Estimated by a model fitted to DFT

P4_2/mnm RuO2 (100)/I4_1/amd Mo2N (101) junction; surrogate r2SCAN+rVV10; work of separation: 5.1 J/m²
Fm-3m Cu (111)/R-3m KLaS2 (10-11) junction; surrogate r2SCAN+rVV10 (remark: this method failed a lab check: work of separation); work of separation: 0.87 J/m²
P6_3/mmc Ti2AlC (0001)/F-43m AlAs (111)A junction; surrogate r2SCAN+rVV10 (remark: this method failed a lab check: work of separation); work of separation: 2.8 J/m²
Fm-3m Ag (110)/Pm-3m Ti3InN (110) junction; surrogate r2SCAN+rVV10; work of separation: 3.58 J/m²
I4/m Ti5Te4 (110)/P-62m Pd2Si (11-21) junction; surrogate r2SCAN+rVV10; work of separation: 1.4 J/m²
Fd-3m Fe3O4(110) on F-43m ZnSe(110); surrogate r2SCAN+rVV10 (remark: this method failed a lab check: work of separation); work of separation: 0.9 J/m²
Fm-3m Co (100)/Cmcm InPO4 (010) junction; surrogate r2SCAN+rVV10 (remark: this method failed a lab check: work of separation); work of separation: 1.16 J/m²
Pm-3m LaPd3 (110)/Pnma SrZrO3 (001) junction; surrogate r2SCAN+rVV10 (remark: this method failed a lab check: work of separation); work of separation: 1.87 J/m²